Approximate values from a learned model:

an ML model of a dielectric-dependent hybrid+SOC run on Ca₀.₅Pb₀.₅Zr₀.₅Hf₀.₅O₃/KTaO₃ heterojunction, pseudomorphic on BaSn₀.₅Ti₀.₅O₃(001) (remark: this method failed a lab check) finished: valence band offset ΔEv (positive if lower in KTaO₃) = 0.95 eV
ML-r²SCAN+rVV10 run on Os(0001) on KMgF3(110) (cubic perovskite structure) (remark: this method failed a lab check) finished: interfacial work of separation = 0.62 J m⁻²